Machine-learning estimates, not calculations

P-6m2 TaN(10-10) on P4/mmm FePt(001) by estimated r²SCAN+rVV10 => ideal work of separation (W_sep) 3.4 J/m²
Re(0001)/MgF2(100) by estimated r²SCAN+rVV10 (remark: this method failed a lab check: a work of adhesion's change between two substrates) => separation work 0.5 J/m²
Ti3InN(100) [Pm-3m] on BaHI(001) [P4/nmm] by estimated r²SCAN+rVV10 (remark: this method failed a lab check: work of separation) => ideal work of separation (W_sep) 0.4 J/m²
Mo3B2(201) [P4/mbm] on Rb2P3(111) [Fmmm] by estimated r²SCAN+rVV10 (remark: this method failed a lab check: work of separation) => ideal work of separation (W_sep) 1.3 J/m²
PtTe2(0001) [P-3m1] on ZrGe(001) [Pnma] by estimated r²SCAN+rVV10 => ideal work of separation (W_sep) 1.3 J/m²
WN(10-10) [P-6m2] on BaTiO3(100) [P4mm] by estimated r²SCAN+rVV10 (remark: this method failed a lab check: work of separation) => ideal work of separation (W_sep) 1.5 J/m²
TiGa3(001) [I4/mmm] on Hf2Te(001) [C2/m] by estimated r²SCAN+rVV10 => ideal work of separation (W_sep) 1.9 J/m²
RuAl(110)/ZrO2-terminated BaZrO3(001) by estimated r²SCAN+rVV10 (remark: this method failed a lab check: a work of adhesion's change between two substrates) => separation work 1.5 J/m²
Pm-3m LaZn(100) on F-43m TmNiSb(110) by estimated r²SCAN+rVV10 (remark: this method failed a lab check: work of separation) => ideal work of separation (W_sep) 2.2 J/m²
Sb2TeSe2(0001) [R3m] on BaZnO2(0001) [P3121] by estimated r²SCAN+rVV10 => ideal work of separation (W_sep) 0.3 J/m²
ScB2(10-11) [P6/mmm] on Hf(0001) [P63/mmc] by estimated r²SCAN+rVV10 => ideal work of separation (W_sep) 3.8 J/m²
Ni(110) [Fm-3m] on MgNb2O6(010) [Pbcn] by estimated r²SCAN+rVV10 (remark: this method failed a lab check: work of separation) => ideal work of separation (W_sep) 1.7 J/m²
Fd-3m ZrW2(110) on P-43m Cu3VS4(110) by estimated r²SCAN+rVV10 (remark: this method failed a lab check: work of separation) => ideal work of separation (W_sep) 3.4 J/m²
Co2FeSi(110) [Fm-3m] on FePd(001) [P4/mmm] by estimated r²SCAN+rVV10 => ideal work of separation (W_sep) 4.3 J/m²
NbRh3(100) [Pm-3m] on In(110) [I4/mmm] by estimated r²SCAN+rVV10 => ideal work of separation (W_sep) 3.2 J/m²
ZrS3(001) [P21/m] on Lu2O3(110) [Ia-3] by estimated r²SCAN+rVV10 => ideal work of separation (W_sep) 0.6 J/m²
HfTe5(021) [Cmcm] on LaSn3(110) [Pm-3m] by estimated r²SCAN+rVV10 => ideal work of separation (W_sep) 1 J/m²
Pnma Pd3B(110) on Fddd TiSi2(111) by estimated r²SCAN+rVV10 => ideal work of separation (W_sep) 3.3 J/m²
FeSn(20-21) [P6/mmm] on GaP(110) [F-43m] by estimated r²SCAN+rVV10 (remark: this method failed a lab check: work of separation) => ideal work of separation (W_sep) 1.2 J/m²
Fm-3m Ir2P(110) on P4/n SrBr2(001) by estimated r²SCAN+rVV10 (remark: this method failed a lab check: work of separation) => ideal work of separation (W_sep) 0.7 J/m²
Pnnm CaCl2(110) on P42/m PdS(101) by estimated r²SCAN+rVV10 => ideal work of separation (W_sep) 0.6 J/m²
I4/mcm Ta2Si(211) on Pm-3m TbHg(111) by estimated r²SCAN+rVV10 => ideal work of separation (W_sep) 2.9 J/m²
P63/mmc Nb2AlC(0001) on R-3m SrSn2As2(0001) by estimated r²SCAN+rVV10 => ideal work of separation (W_sep) 2 J/m²
LaSn3(110) [Pm-3m] on TaTe4(100) [P4/mcc] by estimated r²SCAN+rVV10 => ideal work of separation (W_sep) 0.9 J/m²
Im-3m Na(100) on Fm-3m LaH2(110) by estimated r²SCAN+rVV10 => ideal work of separation (W_sep) 0.6 J/m²
I41/amd Mo2N(001) on P63/mmc LaSeF(10-10) by estimated r²SCAN+rVV10 (remark: this method failed a lab check: work of separation) => ideal work of separation (W_sep) 0.9 J/m²
ErAs(100) [Fm-3m] on SrTe(100) [Fm-3m] by estimated r²SCAN+rVV10 (remark: this method failed a lab check: work of separation) => ideal work of separation (W_sep) 0.5 J/m²
IrGe(011) [Pnma] on C(100) [Fd-3m] by estimated r²SCAN+rVV10 (remark: this method failed a lab check: work of separation) => ideal work of separation (W_sep) 3.5 J/m²
TiN(001)/YAlO3(100) by estimated r²SCAN+rVV10 (remark: this method failed a lab check: a work of adhesion's change between two substrates) => separation work 1.4 J/m²
NiTe2(0001) [P-3m1] on Sb(0001) [R-3m] by estimated r²SCAN+rVV10 => ideal work of separation (W_sep) 0.4 J/m²
Cu(110) [Fm-3m] on Nb2C(201) [Pnma] by estimated r²SCAN+rVV10 => ideal work of separation (W_sep) 3.7 J/m²
Fd-3m LaNi2(111) on P-3m1 Co2AlSi2(0001) by estimated r²SCAN+rVV10 => ideal work of separation (W_sep) 2.8 J/m²